These calculated values have been blurred a little, so none is exact

approximate r²SCAN gives Ge migration by the vacancy mechanism in AlN in P63mc (wurtzite, on Al's site, paired with a vacancy of Al, charge -2) an E$_{mig}$ within the (0 0 1) plane of 2.78 eV. approximate HSE predicts that Cr$_\text{i}$ migration in ZnTe in F$\bar{4}$3m, cubic (zinc-blende, charge state +1, unpaired electrons: 5) has a 3D migration barrier of 0.27 eV. approximate HSE gives Ta on Hf's site next to Y on Hf's site in monoclinic HfO2 in P21/c a (0/+1) CTL below the CBM of 5.49 eV. approximate HSE gives substitutional Sn complexed with interstitial Si in Si-I an E$_{bind}$ (positive = bound) for neutral defects of -0.17 eV. approximate HSE gives Nb on Zr's site next to Y on Zr's site in monoclinic ZrO2 in P21/c a (0/+1) CTL above the VBM of 0.52 eV. approximate r²SCAN gives Br$_\text{i}$ migration in SiGe in F$\bar{4}$3m, cubic (ordered zinc-blende, charge state +1) (remark: At the highest saddle the closed shell isn't the lowest electronic state) a 3D migration barrier of 2.36 eV. approximate HSE predicts that substitutional N on the O site complexed with substitutional Ti on the Hf site in hafnon (HfSiO$_4$) has a (+1/+2) CTL above the VBM of 1.25 eV. approximate HSE predicts that substitutional Be on the In site complexed with substitutional Zn on the In site in zinc-blende InP (remark: the host may rearrange around Be_In–Zn_In(0)) has an E$_{bind}$ (positive = bound) for neutral defects of 0.41 eV.